Machine-learning estimates for possibly hypothetical materials (not simulated directly).

## NbIn$_4$Sc$_{15}$ in P4/mmm
ML-r²SCAN results
real permittivity ε′ at 633 nm: -4.9

## AlIrLa in P$\bar{6}$2m
ML-r²SCAN results
real permittivity ε′ at 633 nm: 1.3

## Pt$_2$Mg$_9$Sr in I4$_1$/amd
ML-r²SCAN results
real permittivity ε′ at 633 nm: -13.7

## Y$_4$Te$_3$S in R$\bar{3}$m
ML-r2SCAN+rVV10 results
real permittivity ε′ at 633 nm: -2.6

## Sc$_4$NiC$_2$Bi in P$\bar{6}$m2
ML-r²SCAN results
real permittivity ε′ at 633 nm: 4.7

## Al$_3$AuPt$_4$Sr$_2$ in P$\bar{4}$m2
ML-r²SCAN results
real permittivity ε′ at 633 nm: -8.6

## Co$_4$Mn$_3$Ge in Fmmm
ML-r²SCAN results
real permittivity ε′ at 633 nm: 10.2

## Al$_{12}$MgCa$_3$ in P4/mmm
ML-r²SCAN results
real permittivity ε′ at 633 nm: -19.3